Learned estimates of DFT results for known or invented materials (not first-principles results)

With ML-r2SCAN+rVV10, we obtain for P21/m In6S7(001) on C2/m In2O3(100) (remark: this method failed a lab check) a W_sep of 0.6 J/m².
Calculations on LaInO3(100) (Pnma) grown on Si(110) (Fd-3m) with ML-r2SCAN+rVV10 (remark: this method failed a lab check) yield a W_sep of 2.3 J/m².
With ML-r2SCAN+rVV10, we obtain for P21/m Bi2In4S9(001) on Pnma Pt2Ge3(100) (remark: this method failed a lab check) a W_sep of 1.3 J/m².
With ML-r2SCAN+rVV10, we obtain for Pd4S(100) (P-421c) grown on KSmS2(0001) (R-3m) (remark: this method failed a lab check) a W_sep of 0.9 J/m².